Output of a DFT surrogate for known or invented materials

[ML-r2SCAN] orthorhombic tellurium dioxide (TeO2) (#46), (110) surface plane, from the bulk band edges: ionization potential (IP) = 6.34 eV
[ML-HSE06] trigonal CaZrTeO6(10-12) (#163), from the bulk band edges: ionization potential (IP) = 8.47 eV
[ML-HSE06] monoclinic Na3Zn4InF12(001) (#6), from the bulk band edges: ionization potential (IP) = 6.28 eV
[ML-r2SCAN] monoclinic RuAsS(010) (#14), from the bulk band edges: ionization potential (IP) = 5.50 eV
[ML-HSE06] monoclinic ZrCaIrO(AsO4)2(112) (#14), from the bulk band edges: ionization potential (IP) = 6.25 eV
[ML-r2SCAN] monoclinic C17H16ClNO(20-1) (#4), from the bulk band edges: ionization potential (IP) = 5.51 eV
[ML-HSE06] YNbO4 (I41/amd), (110) surface, from the bulk band edges: ionization potential (IP) = 8.88 eV
[ML-HSE06] ZrGe2Te6 (C2/c), (110) surface, from the bulk band edges: ionization potential (IP) = 5.15 eV
[ML-HSE06] Mn2MoF7 (C2221), (110) surface, from the bulk band edges: ionization potential (IP) = 7.04 eV
[ML-r2SCAN+U] SrLaFeO4 (P4/nmm), (104) surface, from the bulk band edges: ionization potential (IP) = 4.99 eV
[ML-r2SCAN+U] rhombohedral strontium titanate (SrTiO3) (#148), (0001) surface plane, from the bulk band edges: ionization potential (IP) = 3.51 eV
[ML-HSE06] orthorhombic K3AsOS3(010) (#36), from the bulk band edges: ionization potential (IP) = 4.97 eV
[ML-HSE06] monoclinic C32H24N2O2(100) (#5), from the bulk band edges: ionization potential (IP) = 5.32 eV
[ML-r2SCAN+rVV10] trigonal TlSb3F18(01-11) (#147), from the bulk band edges: ionization potential (IP) = 11.07 eV
[ML-r2SCAN+U] Be5Al6O14 (P1), (1-10) surface, from the bulk band edges: ionization potential (IP) = 7.38 eV
[ML-r2SCAN] rhombohedral cadmium zirconate (CdZrO3) (#148), (10-14) surface plane, from the bulk band edges: ionization potential (IP) = 7.24 eV